Estimates for ideal, clean interfaces

We ran ML-predicted r2SCAN+rVV10 on hexagonal Pt2Ge(10-10) covered by orthorhombic Cu2SnTe3(101) and found that its ideal work of separation is 1.81 J/m2.